Note: every value here is a machine-learned estimate of the named method's result; none was calculated or measured. Some random noise has been added.

In the case of Cu at an interstitial site added to a vacancy decorated with two C on adjacent substitutional sites in Si, the attachment energy (one extra neutral interstitial joining a neutral cluster, positive if bound) from estimated HSE06 is 3.5 eV.
What does estimated HSE06 give for the interstitial detachment energy (cost of moving the added interstitial far from the cluster, all species neutral) of vanadium at an interstitial site attached to a complex of one vacancy and two Ga on adjoining lattice sites in germanium? 2.6 eV.
For the W_Ge substitutional defect paired with the P-on-Si substitution at nearest-neighbour distance in SiGe, ordered as zinc blende (the real alloy is random) (remark: all defects neutral), the estimated HSE06 defect-pair binding energy is about 2.0 eV.
This section concerns interstitial Ta and Ba on a host lattice site on neighbouring sites in Ge (remark: all defects neutral), whose pair binding energy in estimated HSE06 is 2.02 eV.
The short answer is that the estimated HSE06 neutral-interstitial binding energy for interstitial C held at a cluster of one In substituted next to a vacancy in Ge is 4.3 eV.
The estimated HSE06 value of the pair binding energy for vanadium occupying one Si site paired with the Li_Si substitutional defect at nearest-neighbour distance in silicon (remark: all defects neutral) is 3.0 eV.
Within estimated HSE06, the incremental binding energy (separate cluster and interstitial minus the combined complex, all neutral) for the dopant-decorated vacancy Sn2V in Si (Fd-3m) with an interstitial Mo atom attached comes to 2.4 eV.
The table lists the estimated HSE06 interstitial-to-cluster binding energy for a single C interstitial bound to the Al2V complex in Si (Fd-3m) (remark: all defects neutral) as about 5.8 eV.
When substitutional Ru on the Ge site and Re on a host lattice site side by side in Ge (Fd-3m) is treated with estimated HSE06, the neutral binding energy (referenced to the two isolated neutral defects, positive if pairing is favoured) is 0.9 eV.
If estimated HSE06 is used for substitutional W paired with substitutional Mg at nearest-neighbour distance in silicon, the resulting binding energy (energy released when two neutral defects form a neutral pair) is about 1.2 eV.
The estimated HSE06 binding energy (energy released when two neutral defects form a neutral pair) for Na substituting for Ge adjacent to Br occupying one Si site in SiGe, ordered as zinc blende (the real alloy is random) is about 3.3 eV.
Our estimated HSE06 estimate of the trapping energy (energy released when the neutral cluster binds one more neutral interstitial) for the defect in Ge made by adding an interstitial O atom to a cluster of one Si substituted next to a vacancy is about 2.70 eV.
